CuIrMgSc (F4̄3m, #216) / ML-DFT (r2SCAN) / total magnetic moment per atom 0.000 μB per atom
AuKMgSe₂ (Cmme, #67), calculated at 300 K / ML-r²SCAN+rVV10 / thermal diffusivity of the lattice 0.45 mm²/s
AuIn₅ (P3̄m1, #164) / ML-DFT (r2SCAN) / bulk/shear modulus ratio 4.61
K₂O₉Si₃Zr (P6₃/m, #176), substitutional chlorine impurity at the oxygen site, under the most favorable growth conditions for the defect / ML-r²SCAN with HSE06 band edges (remark: further charges may be stable) / ΔEf(q = +1) with the Fermi energy at the VBM -2.16 eV
HgLaPd (P6̄2m, #189) / ML-DFT (r2SCAN) / density of states at the Fermi level 0.72 per eV per atom
LaMgPt₂ZnZr₄ (Cm, #8) / ML-DFT (r2SCAN) / unscreened Drude plasma energy 2.54 eV
CoFLa₄RuSr₄ (P6̄, #174) / ML-DFT (r2SCAN) / density of states at the Fermi level 0.74 per eV per atom
Ga₄Nb₈PdSi₂ (I4̄2m, #121) / ML-DFT (r2SCAN) / ΔEf with SOC -0.52 eV/atom
BaMg₈Zn₂ (C2/m, #12) / ML-DFT (r2SCAN) / visible light transmission (VLT) through a 10 nm film 21.2 %
MnGe16Sc3O40 (P-1) / ML-DFT (r2SCAN) / ferromagnetic stabilization energy relative to the lowest competing magnetic order 0 meV per magnetic atom
BBiCaSe₄ (C2, #5) / ML-r²SCAN shifted to the HSE06 gap + SOC / long-wavelength birefringence 0.47
KAlW2O8 (P1), at 300 K / ML-DFT (r2SCAN) / lattice contribution to the thermal conductivity with 100 nm grains 0.93 W/(m K)
Ba3AuZn3 (C2/m) / ML-DFT (r2SCAN) / estimated band gap with SOC 0.00 eV
Na₂S (Fm3̄m, #225), interstitial sodium, under the most favorable growth conditions for the defect / ML-r²SCAN+rVV10 with HSE06 band edges (remark: further charges may be stable) / ΔEf(q = 0) with the Fermi energy at the VBM 1.10 eV
CrNiS₃Sr (Cmcm, #63) / ML-DFT (r2SCAN) / interband ε2 at 3 eV 5.78
B₇O₂₄PbSc₇Se (P6₃cm, #185) / ML-DFT (r2SCAN) / θD (from mean phonon frequency) 973 K
C₃CoCrPaSr (P4/mbm, #127) / ML-DFT (r2SCAN) / interband ε2 at 5 eV 8.10
GaLaTe₂ (Cm, #8) / ML-r²SCAN+rVV10 and r²SCAN / stabilisation energy of the electron polaron 7 meV
Ca₃Yb (Pm3̄m, #221) / ML-DFT (r2SCAN) / ΔEf with SOC -0.01 eV/atom
O₄SeSn (I4̄, #82) / ML-r²SCAN+U / total magnetic moment per atom 0.000 μB per atom
Ni₄O₂₀Sc₆Zn₇ (Pna2₁, #33) / ML-r²SCAN+U / estimated ∂Eg/∂(ln V) -0.33 eV
CaMg₃N₈Si₄ (P2/c, #13) / ML-DFT (r2SCAN) / energy separation to the next conduction band 0.32 eV
Co₁₂Cu₅La₂ (R3̄m, #166) / ML-DFT (r2SCAN) / resistivity scaling figure of merit ρλ for the best axis 16.5 ×10⁻¹⁶ Ω m²
Cs2K2GdHoSe6 (Cm) / ML-r²SCAN+rVV10 shifted to the HSE06 gap / 589 nm refractive index 2.38